1. Ti$_{2}$Ge$_{3}$Si in Pmma, #51, Ge/Si site exchange, charge: 0: ML-r²SCAN total energy change on exchanging the positions of two nearby atoms -0.1 eV
2. MgZnO$_{2}$ in R$\bar{3}$m, #166, lithium substitutional on zinc: ML-r2SCAN with HSE06 band edges (remark: further charges may be stable) (0/1−) charge transition level above the VBM 0.6 eV
3. Li15Ta16O48 in C2/c: ML-r²SCAN estimated E$_{g}$ 0.0 eV
4. BaNi$_{2}$Co(PO$_{4}$)$_{3}$ in Imma, #74, Ba$_{i}$ diffusion, ion charge: 2, path: the easiest: ML-HSE06 on a learned potential's paths activation energy for migration 1.3 eV
5. AgMg$_{2}$AlSe$_{4}$ in I$\bar{4}$2m, #121, lithium substitutional on magnesium, in the growth that favours it most: ML-r2SCAN+rVV10 with HSE06 band edges (remark: further charges may be stable) formation energy with the Fermi level at midgap 0.1 eV
6. Pd$_{5}$Ge$_{2}$ in C2/c, #15: ML-r²SCAN E$_{f}$ -0.4 eV atom⁻¹
7. Cu (001) on NaF (001) (rock salt structure): ML-r2SCAN+rVV10 with HSE06 band edges electron injection barrier 4.0 eV
8. InSbS$_{3}$ in Pnma, #62, nitrogen substitutional on sulfur, in the growth that favours it most: ML-r2SCAN+rVV10 with HSE06 band edges (remark: further charges may be stable) formation energy with the Fermi level at midgap 2.4 eV